Estimated by a model fitted to DFT

monoclinic HfO2 (space group P21/c), I on O's site next to Re on Hf's site by ML-predicted HSE06 → E_bind for Fermi level at the host's own trapped hole's level (positive if bound) -2.57 eV
corundum (Al2O3), Fe at the Al position paired with Cl at the O position by ML-estimated HSE06 → E_bind for Cl_O[+] + Fe_Al[0] -> (Cl_O–Fe_Al)[+] (positive if bound) 0.38 eV
4H-SiC (space group P63mc), F at the Si position paired with F at the C position by estimated HSE06 → E_bind for neutral defects (positive if bound) 5 eV
hexagonal GaN, N self-interstitial paired with a Be interstitial defect by surrogate HSE06 → E_bind for Be_i[2+] + N_i[-] -> (Be_i–N_i)[+] (positive if bound) 2.66 eV
α-quartz SiO2, Sr at the Si position paired with C at the O position by ML-HSE06 → E_bind for C_O[2+] + Sr_Si[0] -> (C_O–Sr_Si)[2+] (positive if bound) 7.36 eV
c-Si, Co interstitial defect paired with substitutional Au by ML-estimated HSE06 → E_bind for Au_Si[-] + Co_i[+] -> (Au_Si–Co_i)[0] (positive if bound) 1.04 eV
h-BN (space group P63/mmc), Sb on B's site next to Sc on B's site by estimated HSE06 → E_bind for Sb_B[+] + Sc_B[0] -> (Sb_B–Sc_B)[+] (positive if bound) 0.54 eV